Estimated by a model fitted to DFT

1. Fm-3m Pt(111) on a Cmc2<sub>1</sub> Ca<sub>3</sub>Ti<sub>2</sub>O<sub>7</sub>(110) substrate: ML-predicted r²SCAN+rVV10 (remark: this method failed a lab check: work of separation) work of separation 1.2 J/m²
2. Pm-3m Ti<sub>3</sub>AlC(100) on a P4/nmm BaHCl(001) substrate: ML-predicted r²SCAN+rVV10 (remark: this method failed a lab check: work of separation) work of separation 0.9 J/m²
3. Fm-3m Co<sub>2</sub>MnSi(111) on a P-3m1 SrMg<sub>2</sub>Sb<sub>2</sub>(0001) substrate: ML-predicted r²SCAN+rVV10 (remark: this method failed a lab check: work of separation) work of separation 2.2 J/m²
4. Pm-3m ZrRh<sub>3</sub>(100) on a Fm-3m TbN(100) substrate: ML-predicted r²SCAN+rVV10 (remark: this method failed a lab check: work of separation) work of separation 2.7 J/m²
5. Pmc2<sub>1</sub> AlGaN<sub>2</sub>(100) [wurtzite (11-20)] on a P6<sub>3</sub>/mmc Zr<sub>2</sub>N<sub>2</sub>S(0001) substrate: ML-predicted r²SCAN+rVV10 work of separation 2 J/m²
6. Pm-3m LaMg(111) on an I4/mcm Zr<sub>2</sub>Si(001) substrate: ML-predicted r²SCAN+rVV10 work of separation 2.4 J/m²
7. Fm-3m Pt(100) on a C2/m Sr<sub>2</sub>Ru<sub>3</sub>O<sub>10</sub>(100) substrate: ML-predicted r²SCAN+rVV10 work of separation 1.5 J/m²
8. Im-3m Na(110) on P4/mbm V3B2(201): ML-predicted r²SCAN+rVV10 work of separation 1.4 J/m²
9. P4<sub>2</sub>/nmc ZrO<sub>2</sub>(100) on a P4<sub>2</sub>/nmc HfO<sub>2</sub>(001) substrate: ML-predicted r²SCAN+rVV10 work of separation 2.1 J/m²
10. Pnma LaYO<sub>3</sub>(100) on a Cmc2<sub>1</sub> BaZnF<sub>4</sub>(010) substrate: ML-predicted r²SCAN+rVV10 work of separation 1 J/m²
11. I-42m Ag<sub>2</sub>BaGeS<sub>4</sub>(110) on a P2<sub>1</sub> Te<sub>2</sub>O<sub>5</sub>(100) substrate: ML-predicted r²SCAN+rVV10 work of separation 1.1 J/m²
12. Fm-3m TiC(100) on a P4<sub>2</sub>/mnm NiF<sub>2</sub>(100) substrate: ML-predicted r²SCAN+rVV10 (remark: this method failed a lab check: work of separation) work of separation 1.5 J/m²